Estimates for ideal, clean interfaces

{"formula": "cubic Pt(111) on tetragonal CuAl2(211)", "xc": "ML-predicted r2SCAN+rVV10", "W_sep [J m-2]": 4.6}
{"formula": "orthorhombic CoB(210) on monoclinic HfSe3(001)", "xc": "ML-predicted r2SCAN+rVV10", "remark": "this method failed a lab check: work of separation", "W_sep [J m-2]": 1}
{"formula": "orthorhombic Sc2Se3(001) on tetragonal InGaSb2(100) [zincblende (110)]", "xc": "ML-predicted r2SCAN+rVV10", "W_sep [J m-2]": 0.5}
{"formula": "I41/amd Sn(101) on R-3m Sb(01-15)", "xc": "ML-predicted r2SCAN+rVV10", "W_sep [J m-2]": 0.8}
{"formula": "Pnma YF3(010) on P-3m1 Mg3Sb2(10-11)", "xc": "ML-predicted r2SCAN+rVV10", "W_sep [J m-2]": 0.5}
{"formula": "orthorhombic Hf3AlN(001) on hexagonal La(0001)", "xc": "ML-predicted r2SCAN+rVV10", "W_sep [J m-2]": 2.4}
{"formula": "trigonal La2O2Se(01-11) on rhombohedral NaLuS2(10-14)", "xc": "ML-predicted r2SCAN+rVV10", "W_sep [J m-2]": 1}
{"formula": "Cu(111) bonded to Li2O(110) (antifluorite type)", "xc": "ML-predicted r2SCAN+rVV10", "remark": "this method failed a lab check: a work of adhesion's change between two substrates", "W_sep [J m-2]": 1.2}
{"formula": "monoclinic NbSb2(001) on monoclinic ScTaO4(110)", "xc": "ML-predicted r2SCAN+rVV10", "remark": "this method failed a lab check: work of separation", "W_sep [J m-2]": 1.5}
{"formula": "Fm-3m PaAs(100) on C2/m Sr2Ru3O10(10-1)", "xc": "ML-predicted r2SCAN+rVV10", "W_sep [J m-2]": 5}
{"formula": "cubic KTaO3(110) on tetragonal PbClF(001)", "xc": "ML-predicted r2SCAN+rVV10", "W_sep [J m-2]": 0.7}
{"formula": "tetragonal FeF2(110) on cubic CaO(100)", "xc": "ML-predicted r2SCAN+rVV10", "W_sep [J m-2]": 1.1}
{"formula": "monoclinic MgWO4(010) on monoclinic HgCdO2(11-1)", "xc": "ML-predicted r2SCAN+rVV10", "W_sep [J m-2]": 0.8}
{"formula": "trigonal Co2AlSi2(11-20) on hexagonal VP(10-10)", "xc": "ML-predicted r2SCAN+rVV10", "W_sep [J m-2]": 2.6}
{"formula": "Ce(001) bonded to Al-terminated LiAlO2(101) (γ-LiAlO2 type)", "xc": "ML-predicted r2SCAN+rVV10", "remark": "this method failed a lab check: a work of adhesion's change between two substrates", "W_sep [J m-2]": 2.2}
{"formula": "Re(0001) bonded to Al-terminated Ti2AlC(0001) (211 MAX type)", "xc": "ML-predicted r2SCAN+rVV10", "remark": "this method has passed no lab check, and failed one on pairs that react", "W_sep [J m-2]": 4.2}